Surrogate-model predictions

tetragonal Hf3Si2(100)/tetragonal Ba2OTe(001) junction / ML-r²SCAN+rVV10 (remark: this method failed a lab check: work of separation) / interface separation energy 1.24 J/m2
cubic ScPt3(111)/tetragonal MnAl(001) junction / ML-r²SCAN+rVV10 / interface separation energy 3.92 J/m2
monoclinic TaSb2(001)/rhombohedral ZnTiO3(10-14) junction / ML-r²SCAN+rVV10 (remark: this method failed a lab check: work of separation) / interface separation energy 1.83 J/m2
I4/mcm Cr5B3(101) on Cmc21 MoP2(021) / ML-r²SCAN+rVV10 / interface separation energy 3.66 J/m2